# Predictions of a model fitted to DFT (not calculations)

Calculations on monoclinic Y8P4Se3 [C2/m] with ML-r2SCAN yield a single-crystal elastic constant C33 of 142 GPa. With ML-r2SCAN, we obtain for rhombohedral Pt5Rh3 [R-3m] a single-crystal elastic constant C33 of 402 GPa. Calculations on tetragonal Ag8NiCa2 [P4/mmm] with ML-r2SCAN yield a single-crystal elastic constant C33 of 100 GPa. Calculations on orthorhombic PtSr2P3 [Fmmm] with ML-r2SCAN yield a single-crystal elastic constant C33 of 161 GPa. With ML-r2SCAN, we obtain for tetragonal Cu4Al5Ge4 [I4/m] a single-crystal elastic constant C33 of 162 GPa. With ML-r2SCAN, we obtain for orthorhombic NiLuBaS3 [Immm] a single-crystal elastic constant C33 of 119 GPa. With ML-r2SCAN, we obtain for YCdTiSe4 [Imma] a single-crystal elastic constant C33 of 82 GPa. With ML-r2SCAN, we obtain for orthorhombic SnCu2Th2 [Cmmm] a single-crystal elastic constant C33 of 125 GPa. Calculations on triclinic Ti4Rb18O17 [P-1] with ML-r2SCAN yield a single-crystal elastic constant C33 of 54 GPa. Calculations on CsAcW2O7 [P4/mmm] with ML-r2SCAN+U yield a single-crystal elastic constant C33 of 176 GPa. Calculations on monoclinic CdV3Nb3MgS12 [P2/m] with ML-r2SCAN yield a single-crystal elastic constant C33 of 82 GPa. With ML-r2SCAN, we obtain for orthorhombic Pd3Ga2 [Fdd2] a single-crystal elastic constant C33 of 208 GPa. With ML-r2SCAN, we obtain for orthorhombic GaLa2Si3 [Pmm2] a single-crystal elastic constant C33 of 143 GPa. Calculations on rhombohedral ordered Ba1.5Sr1.5Ge2 [R-3m] with ML-r2SCAN yield a single-crystal elastic constant C33 of 50 GPa. With ML-r2SCAN+rVV10, we obtain for Ba3FAs4 [Immm] a single-crystal elastic constant C33 of 69 GPa. With ML-r2SCAN, we obtain for tetragonal PtCuTi2 [P4/mmm] a single-crystal elastic constant C33 of 247 GPa. Calculations on hexagonal Au2Ru9Be2Zr7 [P-6m2] with ML-r2SCAN yield a single-crystal elastic constant C33 of 293 GPa. Calculations on tetragonal Ru4Mg17Tb2 [I-42m] with ML-r2SCAN yield a single-crystal elastic constant C33 of 99 GPa. Calculations on monoclinic SnCa5Se6 [C2/m] with ML-r2SCAN yield a single-crystal elastic constant C33 of 90 GPa. With ML-r2SCAN, we obtain for SrLa2SnO6 [R3] a single-crystal elastic constant C33 of 116 GPa. With ML-r2SCAN, we obtain for hexagonal Rh2Pd3NiCo4Y6 [P-62m] a single-crystal elastic constant C33 of 148 GPa. With ML-r2SCAN+rVV10, we obtain for monoclinic NiSiSe4 [P2/m] a single-crystal elastic constant C33 of 46 GPa. Calculations on monoclinic Cr7SiRuAu5 [C2/m] with ML-r2SCAN yield a single-crystal elastic constant C33 of 196 GPa. Calculations on orthorhombic IrGeAs [Pmn2_1] with ML-r2SCAN yield a single-crystal elastic constant C33 of 341 GPa. With ML-r2SCAN, we obtain for trigonal ordered HfGaSi0.5Ge1.5 [P-31m] a single-crystal elastic constant C33 of 153 GPa. Calculations on tetragonal MnLi2 [I4/mmm] with ML-r2SCAN yield a single-crystal elastic constant C33 of 44 GPa. Calculations on CaNi2 [Pnma] with ML-r2SCAN yield a single-crystal elastic constant C33 of 132 GPa. With ML-r2SCAN, we obtain for rhombohedral AgGd6Te5 [R-3m] a single-crystal elastic constant C33 of 88 GPa. With ML-r2SCAN, we obtain for monoclinic PtNi2Sc8 [C2/m] a single-crystal elastic constant C33 of 129 GPa. With ML-r2SCAN, we obtain for trigonal SmAsS4 [P3] a single-crystal elastic constant C33 of 47 GPa. With ML-r2SCAN+U, we obtain for CrSn3Se2O8 [Cmcm] a single-crystal elastic constant C33 of 161 GPa. Calculations on Sc3Cu2Sn [P4/mmm] with ML-r2SCAN yield a single-crystal elastic constant C33 of 121 GPa.